Au₈Ni₄Y in #139; ML-r2SCAN meta-GGA; smallest principal plasma frequency 3.36 eV
La3S5 in P63/mcm; ML-r2SCAN+rVV10; smallest principal plasma frequency 0.07 eV
W₂Ca₂Sr in #12; ML-r2SCAN meta-GGA; smallest principal plasma frequency 1.61 eV
InCr₂Pd₂ in #12; ML-r2SCAN meta-GGA; smallest principal plasma frequency 2.55 eV
Mn₂Tb₂Si in #65; ML-r2SCAN meta-GGA; smallest principal plasma frequency 1.46 eV
Hf2IrV in Pmm2; ML-r2SCAN meta-GGA; smallest principal plasma frequency 2.07 eV
AuAl₃Ca₂P₄ in #115; ML-r2SCAN meta-GGA; smallest principal plasma frequency 0.41 eV
Ga₃Cu₂Y₂ in #63; ML-r2SCAN meta-GGA; smallest principal plasma frequency 2.71 eV
Zn₃PdLa₄ in #25; ML-r2SCAN meta-GGA; smallest principal plasma frequency 2.10 eV
Zn₁₈SiPd₄Pt in #160; ML-r2SCAN meta-GGA; smallest principal plasma frequency 4.82 eV
RhTc₄CoY₄N in #15; ML-r2SCAN meta-GGA; smallest principal plasma frequency 2.00 eV
Y2Ti4Ni2IrAu in I4mm; ML-r2SCAN meta-GGA; smallest principal plasma frequency 2.03 eV
NbV3C2As2 in P3m1; ML-r2SCAN meta-GGA; smallest principal plasma frequency 3.97 eV
Al₄AgCo₃Sr₂ in #115; ML-r2SCAN meta-GGA; smallest principal plasma frequency 1.81 eV
Ga₃IrRu in #12; ML-r2SCAN meta-GGA; smallest principal plasma frequency 1.86 eV
InPt₂Ba₂ in #63; ML-r2SCAN meta-GGA; smallest principal plasma frequency 1.74 eV
MnAgO₃ in #65; ML-r2SCAN+U; smallest principal plasma frequency 1.41 eV
NiCoZr₆ in #38; ML-r2SCAN meta-GGA; smallest principal plasma frequency 2.05 eV
Cu₂Pd₅Sc in #87; ML-r2SCAN meta-GGA; smallest principal plasma frequency 3.48 eV
Mg6ZnAl2 in C2/c; ML-r2SCAN meta-GGA; smallest principal plasma frequency 5.37 eV
RhRu3Si2 in P4/mmm; ML-r2SCAN meta-GGA; smallest principal plasma frequency 3.89 eV
SnAu₂Pt in #63; ML-r2SCAN meta-GGA; smallest principal plasma frequency 4.76 eV
Co₃Si₅ in #166; ML-r2SCAN meta-GGA; smallest principal plasma frequency 3.72 eV
InPd₃Sr₂As₄ in #115; ML-r2SCAN+rVV10; smallest principal plasma frequency 1.97 eV